Neither calculated nor measured, every value below is a machine-learned model's estimate of what the named method would find. Some random noise has been added.

In the case of a single Ag interstitial as a nearest neighbour of an empty Ga lattice site in InGaZnO4 (P2/m), the neutral complex binding energy from ML-predicted HSE06 is 6.25 eV.
For the Cu interstitial paired with the Al-on-Mg substitution at nearest-neighbour distance in MgO (Fm-3m), the pair binding strength (energy by which the neutral pair lies below its separate neutral constituents) expected from ML-predicted HSE06 is 1.21 eV.
With ML-predicted HSE06, the pair binding energy for a pair of adjacent defects in zircon, ZrSiO4 comprising W substituting for Zr and one W atom in place of a host Zr atom (remark: all defects neutral) is 0.2 eV.
With ML-predicted HSE06, the complex binding energy (sum of the two neutral formation energies minus that of the neutral pair) for the Bi-on-P substitution and C occupying one P site side by side in GaP is 0.4 eV.
